Estimated by a model fitted to DFT

wurtzite GaN (P63mc), gallium divacancy by ML-estimated HSE06 (remark: shallow levels aren't counted) → (-2/-3) triple acceptor level below the conduction band 0.7 eV